Surrogate-model predictions for real and hypothetical materials (not calculations):

- K6Na3InSb4 (P63/mmc), Sb vacancy: ML-r2SCAN+rVV10 with HSE06 band edges (remark: further charges may be stable) ε(0/+) − Ev 1.2 eV
- InxGa1−xAs (x = 0.1875)/In0.4375Ga0.5625As0.875P0.125 heterojunction, coherently strained to (001)-oriented Al0.4375Ga0.5625As: ML-HSE06 with spin–orbit coupling (remark: this method failed a lab check) conduction-band edge of the second layer above that of the first layer -0.1 eV
- SrZr2O5 (Fddd, orthorhombic): ML-DFT (r2SCAN) effective hole mass 3.0 m_e
- Sn/InxGa1−xP (x = 0.4375) heterojunction, coherently strained to (110)-oriented GaAs: ML-HSE06 with spin–orbit coupling (remark: this method failed a lab check) valence-band edge of the first layer above that of the second layer 1.2 eV
- monolayer MoSi2N4 on 1T-TaS2: ML-r2SCAN+rVV10 Wad (unrelaxed) 0.3 J m⁻²
- C49-TiSi2 contact to AlN(0001): ML-DFT (r2SCAN) specific interfacial energy 2.0 J m⁻²
- WIrSe4 (Pmn21, orthorhombic): ML-r2SCAN+rVV10 shear modulus μ 29 GPa
- CsLuF4 (Pmma, orthorhombic), (100) facet, from the bulk band edges: ML-hybrid DFT (HSE06) IP 7.9 eV